Estimates, from a fitted model

# ML-estimated forbidden gap [eV]; ML-estimated melting point [K]; ML-estimated Debye temperature [K]
BaCa2O3 is 5.50, 2433, 450
Sr2PCl is 2.16, 1710, 270
ErMg2H7Pd is 1.52, 1062, 420
Al0.95Ga0.05As0.15Sb0.85 (F-43m) is 1.48, 1251, 300
Si0.026Ge0.966Sn0.0076Sb0.0004 is 0.70, 957, 360
LiB3P2O10 is 8.39, 987, 600
Sn0.9Si0.1S (Pnma) is 1.32, 981, 220
Se3Pb2O8 is 4.06, 842, 210
TmZnO3 is 4.08, 1906, 410
Ba2SmEuSe5 is 1.60, 1718, 200
CdCr2S3.69Se0.31 is 1.59, 1630, 300
Ba2As1.83Bi0.17Se5 is 1.38, 1078, 190
Sn0.98Zn0.02O2 is 3.85, 2080, 550
Sm2CrCoO6 is 1.21, 1939, 420
AlSb0.98As0.02 is 1.64, 1280, 300
Sr3MnSb2O9 is 2.87, 1846, 420
YbS0.05Se0.95 is 1.40, 2148, 240
LaAlAgAs2 is 0.78, 1523, 280
CsSrAsS4 is 2.87, 1026, 180
RbPPbSe4 is 1.90, 854, 140
Be0.8Zn0.2O is 7.47, 2046, 900
Tl14Sn4Ge2Se19 is 1.25, 760, 120
NaGeClO is 3.63, 693, 250
TiRhSb is 1.44, 1792, 330
GdCd3P3 is 0.95, 1304, 260
CdPO3 is 4.66, 1329, 340
CsGd0.98Sm0.02ZnS3 is 3.68, 1567, 220
Li2PtP2O7 is 3.15, 1057, 360
Sr2RhReO6 is 0.26, 1961, 390
F3N is 9.68, 76.7, 140
GeS0.2Se0.8 (Pnma) is 1.26, 864, 230
BaHg0.9Cd0.1GeSe4 is 2.43, 1119, 170